Compound, Method, Remark, Valence band offset E_v(first layer) − E_v(second layer) [eV]
NaSbO3/Ba0.5Ca0.5Sn0.75Ti0.25O3 on SrHf0.25Ti0.75O3(001), an ML model of a dielectric-dependent hybrid + spin-orbit coupling, this method failed a lab check, -0.28
"Y0.5La0.5AlO3/LaAlO3 interface, (001) orientation, at the in-plane lattice constant of SrZr0.25Ti0.75O3", an ML model of a dielectric-dependent hybrid + spin-orbit coupling, this method failed a lab check, -0.19